Estimates, from a fitted model

Columns: ML-estimated hardness H [gigapascals]; ML-estimated bulk modulus [GPa]; ML-estimated Debye temperature [K]; ML-estimated volume per atom [Å³]
YbRu2P2 8.1, 136, 330, 15.32
EuNi 1.23, 42.9, 180, 23.3
Sc0.03Y0.97H1.9 3.62, 82, 490, 11.84
YbBe2Sb2 4.69, 59, 260, 21.5
LaMg2Sb2 3.12, 45.2, 260, 29.7
BaSb2Pt2 3.30, 89, 180, 23.7
Li3Al3Fe2Sn4 3.88, 71, 320, 17.12
Hf2ZrRhPd3As4 4.80, 145, 260, 16.94
Ti0.67W0.33C (Fm-3m) 34.8, 293, 770, 10.25
Zr1.108Fe0.822Ru0.4Sb 7.2, 134, 300, 18.21
Bi1.58Sb0.42Pt 5.0, 119, 200, 24.7
TiGe 8.4, 135, 470, 16.14
Cr3I 3.44, 63, 260, 17.65
Sn2.76In0.24N4 12.4, 168, 470, 13.06
DyPtCd5 2.77, 80, 210, 21.1
Eu3As5S12 (#230) 1.59, 34.4, 220, 23.4